Surrogate-model predictions

[surrogate r²SCAN] polar orthorhombic HfO2 (Pca2_1), migration of the Fe interstitial, +3 charge state: migration barrier = 2.95 eV
[ML-predicted HSE] w-AlN, interstitial H adjacent to a Ti dopant on an Al site: binding energy (energy cost of separating the pair) for Ti(Al)^{-} + H(i)^{-} ⇌ (Ti(Al)–H(i))^{2-} = 0.02 eV
[ML-predicted HSE] diamond cubic Si, interstitial vanadium adjacent to a Zn substitutional: binding energy (energy cost of separating the pair) for Zn(Si)^{-} + vanadium(i)^{+} ⇌ (Zn(Si)–vanadium(i))^{0} = 1.96 eV
[ML-predicted r²SCAN] SiC (F-43m), Mg migration by the interstitial mechanism, 3C, charge +2: migration barrier = 2.41 eV
[estimated HSE] α-Al2O3 (R-3c), O self-interstitial adjacent to a Zn dopant on an Al site (remark: shallow levels aren't counted): ε(0/-) − Ev = 1.93 eV
[surrogate HSE] β-Ga2O3 (C2/m), interstitial H adjacent to a Mn dopant on a Ga site (remark: shallow levels aren't counted): ε(3+/2+) − Ev = 0.21 eV
[estimated r²SCAN] ZnSe (F-43m), La migration by the interstitial mechanism, zinc-blende, charge +3: migration barrier = 1.43 eV
[ML-predicted HSE] low quartz (SiO2), P dopant on an O site adjacent to a N dopant on an O site: binding energy (energy cost of separating the pair) for N(O)^{-} + P(O)^{-} ⇌ (N(O)–P(O))^{2-} = -0.53 eV
[surrogate HSE] wurtzite GaN, interstitial Ni adjacent to interstitial H (remark: shallow levels aren't counted): ε(3+/2+) − Ev = 0.28 eV
[estimated HSE] A-La2O3, Te dopant on an O site adjacent to a F dopant on an O site (remark: shallow levels aren't counted): ε(7+/5+) − Ev = 0.7 eV
[surrogate HSE] cubic Sc2O3 (Ia-3), Nb dopant on a Sc site adjacent to an Al dopant on a Sc site: binding energy (energy cost of separating the pair) for Al(Sc)^{0} + Nb(Sc)^{0} ⇌ (Al(Sc)–Nb(Sc))^{0} = 0.12 eV
[estimated HSE] CuAu-I ordered InGaAs2, Mg dopant on a Ga site adjacent to a Ca dopant on a Ga site, ordered alloy structure: binding energy (energy cost of separating the pair) for neutral pair from neutral constituents = -0.03 eV
[estimated HSE] h-BN (P63/mmc), Cu on B's site next to interstitial Cu: binding energy (energy cost of separating the pair) for Cu(B)^{0} + Cu(i)^{+} ⇌ (Cu(B)–Cu(i))^{+} = 2.69 eV
[surrogate r²SCAN] rutile GeO2 (P4_2/mnm), V(Ge)-mediated Nb(Ge) diffusion, -3 charge state: migration barrier = 3.23 eV
[estimated r²SCAN] ZrO2 (P42/nmc), B migration by the interstitial mechanism, tetragonal, charge -1: migration barrier = 1.51 eV